| compound | space group | case | method | result |
|---|---|---|---|---|
| KGaTi2O6 | C2/c | (10-1) surface, from the bulk band edges | ML-r2SCAN+rVV10 | IP 7.23 eV |
| Sr$_{3}$Bi$_{6}$Sb$_{2}$Pb$_{3}$O$_{21}$ | P$\bar{1}$, no. 2 | - | ML-r2SCAN meta-GGA | total (electronic + ionic) dielectric constant 29.6 |